Values estimated by a neural network for possibly hypothetical materials

With ML-PBEsol, we obtain for SnCu2In4 in Pmmn an electron-phonon resistivity at 300 K of 14 μΩ cm.
Calculations on NaSb3O4Br2 in Amm2 (at 300 K) with ML-r2SCAN yield a lattice thermal conductivity without isotope scattering of 2.1 W/(m K).
With ML-r²SCAN with HSE06's shift, we obtain for a-Ta0.56Hf0.23Zr0.21Ox (remark: a learned potential made the glass; this method failed a lab check) a predicted E_Tauc of 4.8 eV.
Calculations on interstitial F in BaF2 in Fm-3m with ML-HSE06 (remark: further charges may be stable) yield a (0/-) defect level above the top of the valence band of 1.7 eV.
Calculations on a-Ge–Sb–Se (46 at.% Ge, 4 at.% Sb and 50 at.% Se) with ML-r²SCAN+rVV10 (remark: a learned potential made the glass) yield a density (d) of 4.8 g/cm³.
With ML-r²SCAN+rVV10 with HSE06 band edges, we obtain for HfS3(001) on an AgLaOS(001) substrate, fit 2 a valence-band offset (HfS3 minus AgLaOS) of -1.4 eV.
With ML-r²SCAN+rVV10, we obtain for InFr2NaI4 in P2/m an effective hole mass of 2.0 m₀.
With ML-r²SCAN+U, we obtain for Ga4SiGeMo2O16 in Pm a CBM effective mass of 2.3 m₀.